Formula; Space group; System; Theory; Remark; Result
amorphous gallium-antimony-sulfur (49 at.% Ga, 24 at.% Sb and 27 at.% S); -; -; ML-r2SCAN with HSE06's shift; "a learned potential made the glass; this method failed a lab check"; predicted Tauc gap 0.66 eV
Ca3Sc; P63/mmc; (10-11) surface; ML-r2SCAN; -; surface energy 0.61 J/m²